Please note that all values here are machine-learned estimates of the indicated method's results, not actual calculations or measurements. Some random noise has been added.

We report the ML-r2SCAN relaxed work of adhesion for Cr(110) on VN(110) (rock salt structure) with 1.1e15 H atoms per square centimetre where the two meet (remark: not checked against measurements) as 2.4 J/m².
Based on ML-r2SCAN+rVV10, the film-substrate work of separation (including relaxation, with the impurity remaining on the surface where it is more stable) for Co(0001) on PtCoO2(01-12) (delafossite structure) with a sheet density of 4.3e14 Cl atoms per cm² between them (remark: this method has passed no lab check, and failed one on pairs that react) is estimated at 0.5 J/m2.
ML-r2SCAN puts the bulk-to-interface transfer energy (dopant energy at the best interface site minus that in the semiconductor) for a single Cr interstitial at the interface of Os on Si(110) (remark: an idealized interface) at about -1.45 eV.
In ML-r2SCAN+rVV10, the interfacial work of separation associated with the Mo(110)/X1 oxyorthosilicate-type La2SiO5(100) boundary decorated with 1.0e15 atoms/cm² of B (remark: this method failed a lab check: a work of adhesion's change between two substrates) is 1.7 J/m².
For the La2Ni3/Ge(110) interface with an interstitial Co atom (remark: an idealized interface), the ML-r2SCAN interfacial segregation energy (energy at the preferred interface site, taking the semiconductor interior as zero) is about -2.1 eV.
The ML-r2SCAN number for the work of separation of Ni(001) in contact with In2O3(110) (bixbyite structure) across an interface containing 6.9e14 S atoms per square centimetre (remark: not checked against measurements) is 0.0 J/m2.
Question: For Zr2Si on Si(111) with Ta at an interstitial site at the interface (remark: an idealized interface), what is the segregation energy (best interface site versus semiconductor bulk, negative values favour pile-up) in ML-r2SCAN? Answer: -2.6 eV.
Q: What is the ML-HSE06 neutral binding energy (referenced to the two isolated neutral defects, positive if pairing is favoured) for interstitial Cl in the first coordination shell of one Cl atom in place of a host O atom in θ-Al2O3? A: 3.2 eV.
